Machine-learning estimates for possibly hypothetical materials (not calculations):

ML-DFT (r2SCAN) run on monoclinic BaRuS3 (space group Cm, No. 8) finished: elastic tensor component C12 = 34 GPa